# Predictions of a model fitted to DFT for possibly hypothetical materials (not calculations)

[ML-r2SCAN] Sn2Fe4AuGd [R-3m]: net magnetic moment = 0.507 μB/atom
[ML-r2SCAN] Au4CuLa5 [P4/mmm]: Young's modulus = 56 GPa
[ML-r2SCAN] Cu5AgF12 [P-1]: Young's modulus = 70 GPa
[ML-r2SCAN+rVV10 shifted to the HSE06 gap] C32H26O8 [P-1]: refractive index at long wavelengths = 1.84
[ML-r2SCAN] Cu8ScMgLa10 [P-31m]: formation energy with spin-orbit coupling = -0.10 eV/atom
[ML-r2SCAN] Sr3Y3TmS8 [R-3m]: universal anisotropy index = 0.62
[ML-r2SCAN+rVV10 with HSE06 band edges] half-Heusler VFeSb (110)/trigonal MgO2H2 (0001) junction: conduction offset (film less substrate) = -2.01 eV
[ML-r2SCAN] AuIrMg2 [P4/mmm]: interband ε2 (1.25 eV) = 31.5
[ML-r2SCAN] Cd6W5V5Ti2 [Pmma]: reflectance (650 nm) = 58.1 %
[ML-r2SCAN] PHfN [Pmmn]: interband ε2 (1 eV) = 4.33
[ML-r2SCAN] Ga3ZnSc4 [Pmm2]: interband ε2 (1.25 eV) = 23.4
[ML-r2SCAN] Sn9Ca2Y [P4/mmm]: mean interband ε2 from 800 to 2500 nm = 79.9
[ML-r2SCAN] BaCo4P2 [R-3m]: highest plasma frequency = 3.51 eV
[ML-r2SCAN+U] RuPuSr2O6 [P21/c], at 300 K: frequency below which heat is carried (90%) = 174 cm-1
[ML-r2SCAN] In3Be4Gd2Se3 [P6/mmm]: net magnetic moment = 0.001 μB/atom
[ML-r2SCAN] Ti3Cr3GeC2O18 [P21]: lead of parallel spins over the best other order = -2 meV per magnetic atom
[ML-r2SCAN] Ba6RhFAu2 [R3]: transverse sound speed = 1.23 km/s
[ML-r2SCAN+rVV10] RbOsCl6 [R-3m]: electron mass (in the ab plane) = 7.0 m_e
[ML-r2SCAN] Hf3Se2 [P63/mmc]: vibrational free energy (298 K) = -29 meV/atom
[ML-r2SCAN shifted to the HSE06 gap] Zn7MgCa2Sr14As16 [P4/nmm]: birefringence at 589 nm = 0.121
[ML-r2SCAN] Pt6Sn5Yb3La [R-3m]: lowest plasma frequency = 1.88 eV
[ML-r2SCAN] Sr3Yb3VTe8 [I4mm]: states at Fermi level = 0.77 per eV per atom
[ML-r2SCAN] phoenicochroite (CrPb2O5): electron polaron binding = 170 meV
[ML-r2SCAN] Ru2Ga9In2Y10Ca [Fddd]: states at Fermi level = 0.463 per eV per atom
[ML-r2SCAN] Ni2Co5 [C2/m]: estimated band gap with spin-orbit coupling = 0.00 eV
[ML-r2SCAN+U] Mo4Na2O13 [P-1]: estimated least direct gap = 2.90 eV
[ML-r2SCAN+rVV10 and r2SCAN] Bi3Nb3BSF31 [P21/c]: total infrared intensity = 13554 km/mol
[ML-r2SCAN+U+rVV10 shifted to the HSE06 gap] MnCs3K3Br8 [P21]: efficiency of an ideal solar cell 0.5 μm thick by direct absorption = 0.0 %
[ML-r2SCAN] Ra4HF24As3 [P-1]: elastic constant (C11) = 53 GPa
[ML-r2SCAN shifted to the HSE06 gap] Rb2LiAl6H4F17 [P-1]: onset of direct absorption at 1 per μm = 8.70 eV
[ML-r2SCAN] SrAs2O6 [P-31m], at 300 K: median free path (heat carriers) = 31.5 nm
[ML-r2SCAN+rVV10] C4H12B2O8P2Zn2 [P-1]: distance to the next conduction band = 0.70 eV